{"compound": "MgPtAuZn", "space_group": "F-43m", "method": "ML-DFT (r2SCAN)", "E_f [eV/atom]": -0.6}
{"compound": "amorphous La24Ge15Sb27S34", "method": "ML-r2SCAN with HSE06's shift", "remark": "a learned potential made the glass; this method failed a lab check", "estimated band gap energy by the Tauc method [eV]": 1.2}
{"compound": "film of rhombohedral RbSmO2(0001) on thortveitite-type In2Si2O7(110)", "method": "ML-r2SCAN+rVV10 with HSE06 band edges", "remark": "4f levels left out", "valence band offset Ev(RbSmO2) − Ev(In2Si2O7) [eV]": 3.8}
{"compound": "ZrSi2O6", "space_group": "P-42_1m", "system": "neutral O-site vacancy, O-rich", "method": "ML-DFT (r2SCAN)", "formation energy [eV]": 5.7}
{"compound": "amorphous (SnO2)0.71(Ta2O5)0.29", "method": "ML-DFT (r2SCAN)", "remark": "a learned potential made the glass", "ε(0)": 16}
{"compound": "Sc3ZrGa12", "space_group": "P4/mmm", "method": "ML-DFT (r2SCAN)", "E_f [eV/atom]": -0.5}
{"compound": "RbAgTe", "space_group": "P4/nmm", "system": "neutral Te-site vacancy, Te-rich", "method": "ML-r2SCAN+rVV10", "formation energy [eV]": 2.6}
{"compound": "ZrScSiP", "space_group": "P4/nmm", "system": "(100) surface", "method": "ML-DFT (r2SCAN)", "work function Φ [eV]": 4.3}
{"compound": "BaSrScNbO6", "space_group": "F-43m", "method": "ML-DD-RSH-CAM with spin-orbit coupling", "estimated energy band gap [eV]": 5.3}
{"compound": "interface between CaPb3 and AlN(000-1)", "method": "ML-DFT (r2SCAN)", "γ_int [J m-2]": 1.4}
{"compound": "HfZrBeSn3Se", "space_group": "Cmcm", "method": "ML-DFT (r2SCAN)", "E_f [eV/atom]": -0.5}
{"compound": "CdHf3Co4Sb4", "space_group": "P-4m2", "method": "ML-DFT (r2SCAN)", "E_f [eV/atom]": -0.5}
{"compound": "UZn3SiPt9", "space_group": "Pnma", "method": "ML-DFT (r2SCAN)", "estimated energy band gap [eV]": 0.0}
{"compound": "Al2AsSb", "space_group": "I-42d", "system": "(110) surface", "method": "ML-RPBE", "E_ads(N) from RPBE [eV]": 0.8}
{"compound": "SiSb4H8", "space_group": "P2_1/c", "method": "ML-r2SCAN+rVV10", "electron effective mass [m_0]": 0.5}
{"compound": "Zr2Ta3Co", "space_group": "P6_3/mmc", "method": "ML-DFT (r2SCAN)", "estimated energy band gap [eV]": 0.0}